Machine-learning estimates, not calculations

Crystal; Symmetry; System; Theory; Remark; Result
diamond cubic Si; Fd-3m; interstitial Ni next to interstitial vanadium (V, which isn't a vacancy); estimated HSE06; -; binding energy of the complex for (Ni_i-vanadium_i)⁺² formed from Ni_i⁰ + vanadium_i⁺² (energy cost of separating the pair) 0.19 eV
SiC; F-43m; N migration by the interstitial mechanism, 3C, charge +2; estimated HSE06; -; migration barrier 2.47 eV
hexagonal La2O3; -; Re_i diffusion, +1 charge state; ML-r2SCAN; -; migration barrier 1.57 eV
rutile GeO2; P42/mnm; F on O's site next to interstitial C; ML-predicted HSE06; -; binding energy of the complex for (F_O-C_i)⁺⁵ formed from F_O⁺¹ + C_i⁺⁴ (energy cost of separating the pair) -1.42 eV
ZnTe; -; vacancy-mediated fluorine diffusion on the tellurium sublattice, +3 charge state; estimated r2SCAN; -; migration barrier 1.47 eV
BAs; F-43m; Ni migration by the interstitial mechanism, zinc-blende, charge +2; ML-estimated r2SCAN; -; migration barrier 1.71 eV
monoclinic HfO2; P2_1/c; Co_i-In_Hf associate; surrogate HSE06; shallow levels aren't counted; trap level Et − Ev (+2/+1) 1.62 eV
C; Fd-3m; complex of an interstitial vanadium atom and substitutional magnesium; ML-predicted HSE06; shallow levels aren't counted; trap level Et − Ev (+2/+1) 0.96 eV
rhombohedral LaAlO3; R-3c; V_O-C_O associate; ML-estimated HSE06; shallow levels aren't counted; trap level Et − Ev (+4/+2) 2.37 eV
monoclinic ZrO2; -; Ta_i diffusion, +3 charge state; surrogate r2SCAN; -; migration barrier 2.45 eV
bixbyite In2O3; Ia-3; B on In's site next to Ga on In's site; ML-HSE06; -; binding energy of the complex for EF at midgap (energy cost of separating the pair) 0.03 eV
2H-WSe2; -; In_W-C_Se associate; ML-predicted HSE06; -; binding energy of the complex for (C_Se-In_W)⁻¹ formed from C_Se⁰ + In_W⁻¹ (energy cost of separating the pair) 0.38 eV
monoclinic Ga2O3; -; Sn_Ga-Ca_Ga associate; estimated HSE06; -; binding energy of the complex for EF at midgap (energy cost of separating the pair) 0.42 eV
ceria (CeO2); Fm-3m; Ti on Ce's site next to interstitial H; ML-estimated HSE06; shallow levels aren't counted; trap level Et − Ev (0/-1) 3.35 eV
ZnO; -; vacancy-mediated titanium diffusion on the zinc sublattice, neutral; ML-HSE06; -; migration barrier 1.51 eV
GaN; -; Cu_i-Sc_Ga associate; estimated HSE06; -; binding energy of the complex for (Sc_Ga-Cu_i)⁺² formed from Sc_Ga⁰ + Cu_i⁺² (energy cost of separating the pair) 0.28 eV
θ-Al2O3; C2/m; Mn_i-H_i associate; ML-HSE06; -; binding energy of the complex for (H_i-Mn_i)⁺² formed from H_i⁺¹ + Mn_i⁺¹ (energy cost of separating the pair) -0.2 eV
CaF2; Fm-3m; Sn on Ca's site next to Ti on Ca's site; surrogate HSE06; -; binding energy of the complex for (Sn_Ca-Ti_Ca)⁻² formed from Sn_Ca⁻² + Ti_Ca⁰ (energy cost of separating the pair) 0.89 eV
quartz (SiO2); P3_221; Y_Si-C_O associate; ML-HSE06; -; binding energy of the complex for (C_O-Y_Si)⁻² formed from C_O⁻¹ + Y_Si⁻¹ (energy cost of separating the pair) -0.68 eV
MgO; -; complex of an interstitial vanadium atom and a gallium dopant on a magnesium site; estimated HSE06; shallow levels aren't counted; trap depth Ec − Et (+1/0) 1.5 eV
bulk 2H-MoS2; -; Ta_i diffusion, +3 charge state; ML-HSE06; -; migration barrier 1.57 eV
h-BN; P63/mmc; Al on B's site next to Se on N's site; ML-predicted HSE06; shallow levels aren't counted; trap level Et − Ev (+1/0) 3.57 eV
sinoite (Si2N2O); -; Sn_Si-Ga_O associate; estimated HSE06; -; binding energy of the complex for (Ga_O-Sn_Si)⁻¹ formed from Ga_O⁻¹ + Sn_Si⁰ (energy cost of separating the pair) 0.87 eV
InP; -; Mo_In-B_In associate; ML-HSE06; shallow levels aren't counted; trap level Et − Ev (+3/+2) 0.22 eV
cubic Y2O3; Ia-3; Al on Y's site next to Sn on Y's site; surrogate HSE06; -; binding energy of the complex for (Al_Y-Sn_Y)⁻¹ formed from Al_Y⁰ + Sn_Y⁻¹ (energy cost of separating the pair) 0.32 eV
YOF; R-3m; Ca migration by the interstitial mechanism, rhombohedral, charge +2; surrogate r2SCAN; -; migration barrier 1.94 eV
zinc-blende Si0.5Ge0.5; -; Sb_Si-Ge_Si associate, an ordered alloy; estimated HSE06; -; binding energy of the complex for EF at the CBM (energy cost of separating the pair) -0.03 eV
beta-Si3N4; P63/m; La on Si's site next to a vacancy of N; ML-HSE06; -; binding energy of the complex for neutral defects (energy cost of separating the pair) 5 eV
HfSiO4; I4_1/amd; F_O-Br_O associate; ML-estimated HSE06; -; binding energy of the complex for EF at midgap (energy cost of separating the pair) -0.1 eV
Ge; -; Sb_i diffusion, +1 charge state; ML-predicted HSE06; -; migration barrier 0.95 eV
cubic Sc2O3; -; C_O-Al_Sc associate; ML-HSE06; -; binding energy of the complex for neutral defects (energy cost of separating the pair) 0.86 eV
InGaZnO4; P2/m; Sc on In's site next to interstitial In, an ordered alloy; surrogate HSE06; -; binding energy of the complex for (Sc_In-In_i)⁺³ formed from Sc_In⁰ + In_i⁺³ (energy cost of separating the pair) 0.77 eV